Mo₃HfRbS₄ [P4/mmm, no. 123] / ML-HSE06 / estimated band gap: 0.0 eV
orthorhombic K₂Se₃(010)/trigonal SnSe₂(0001) interface / ML-r²SCAN+rVV10 with HSE06 band edges / valence offset (film less substrate): 0.5 eV
amorphous Fe43B36C17H4 at 2.474 g/cm³ / ML-r²SCAN+rVV10 (remark: a learned potential made the glass) / formation energy: 0.3 eV/atom
ScSr₃PS₃ [P4/mmm, no. 123] / ML-r²SCAN / bulk modulus: 59 GPa
Lu₂Ba₂O₅ [Cm, no. 8], barium vacancy migration, ion charge: 2, path: the easiest / ML-HSE06 on a learned potential's paths / migration barrier: 1.1 eV
Ca₂BaAs₆O₁₈ [I4̄, no. 82] / ML-r²SCAN / static dielectric constant: 10
amorphous Y48Al30Zr16Si6 oxide / ML-r²SCAN+rVV10 (remark: a learned potential made the glass) / Young's modulus: 122 GPa
a-Si25.8B7.1Mg2.5O64.7 / ML-r²SCAN+rVV10 (remark: a learned potential made the glass) / Young's modulus: 57 GPa
Na2Li2CeO4 [C2/m] / ML-r²SCAN / electron effective mass: 34 electron masses
ZrB12 on SiGe(110) / ML-r²SCAN / interface energy: 1.4 J/m²
BaZn3O4 [R-3m], temperature: 300 / ML-r²SCAN / mean lattice thermal conductivity with one isotope of each element at 300 K by the Boltzmann equation in r2SCAN: 3.1 W/(m K)
Mn₃PbCl₈ [R3̄m, no. 166], for T = 300 K / ML-r²SCAN+U+rVV10 / isotopically pure lattice thermal conductivity: 1.6 W/(m K)
MgSrTe₂(1 0 1) [I4/mcm, no. 140] / ML-r²SCAN / ionization energy: 5.2 eV
Cr₂SeTeI₂(0 0 1) [P2₁/m, no. 11] / ML-r²SCAN+rVV10 / surface energy: 0.1 J/m²
Ga₇AlTe₂₀ [P2₁/c, no. 14] / ML-HSE06 / electronic permittivity: 11
PtNiBa₂O₆ [P31m, no. 157] / ML-r²SCAN+U / bulk modulus: 81 GPa
MgBeAgTe₃(5 1 1) [C2/m, no. 12] / ML-r²SCAN+rVV10 / work function: 5.4 eV
In₂Cu₂SeS₃ [C2, no. 5] / ML-r²SCAN / hole mass: 0.9 m_e
KAg2TaS4 [Ama2], La on Ta's site / ML-r²SCAN+rVV10 with HSE06 band edges (remark: further charges may be stable) / transition level above valence band (0/-1): 0.9 eV
film of cubic CoSi(110) on cubic ZrOS(110) / ML-r²SCAN+rVV10 with HSE06 band edges (remark: this method failed a lab check) / electron barrier: 1.0 eV
ZrAgGe [Pnma], (210) surface / ML-PBEsol / work function: 4.4 eV
arsenopyrite-type RuSbS / ML-r²SCAN / static dielectric constant: 26
TiZr₃Ba₄O₁₂(1 1 0) [I4mm, no. 107] / ML-r²SCAN / ionization energy: 5.8 eV
DyCu3Ni4O12 [Im-3], (100) surface / ML-BEEF-vdW, on RPBE's structures / adsorption energy of CO by BEEF-vdW: -1.1 eV
film of tetragonal NbIr(100) on trigonal Ho₂O₂Se(011̄1) / ML-r²SCAN+rVV10 with HSE06 band edges (remark: this method failed a lab check; 4f levels left out) / electron barrier: 1.0 eV
Pt₂BaS₄ [P2₁/m, no. 11], barium monovacancy (V_{Ba}) / ML-r²SCAN+rVV10 with HSE06 band edges (remark: further charges may be stable) / transition level above valence band (+1/0): 0.2 eV
non-crystalline Ti₀.₄₁Zr₀.₃₇Bi₀.₂₂O₁.₈₉ / ML-r²SCAN+rVV10 (remark: a learned potential made the glass) / Young's modulus: 106 GPa
HgₓCd₁₋ₓTe (x = 0.5)/Hg₀.₃₇₅Cd₀.₆₂₅Se₀.₅₆₂₅Te₀.₄₃₇₅ grown on CdTe(001) / ML-HSE06 with spin–orbit coupling (remark: this method failed a lab check) / hole barrier from the first layer into the second: 0.2 eV
hexagonal BN(0001)/trigonal MgCl₂(0001) interface, fit 2 / ML-r²SCAN+rVV10 with HSE06 band edges / valence offset (film less substrate): 2.3 eV
BaPuO3 [Pnma] / ML-r²SCAN / formation energy: -3.3 eV per atom
ZnCa₂AsP [P2₁/m, no. 11], lithium substitutional on calcium (Li_{Ca}) / ML-r²SCAN with HSE06 band edges (remark: further charges may be stable) / transition level above valence band (+1/0): 0.0 eV
CoCu3 [Pm-3m] / ML-r²SCAN / shear modulus: 62 GPa